Machine-learning estimates, not calculations

## rock-salt MgO, Nb_Mg-V_Mg pair carrying total charge -1
ML-predicted HSE06 results
kinetic barrier to long-range diffusion: 3.04 eV

## SiO2 in P3221, vacancy-mediated Te diffusion, α-quartz, on O's site, paired with a vacancy of O, charge +2
ML-r2SCAN results
energy barrier for diffusion (excluding formation): 4.08 eV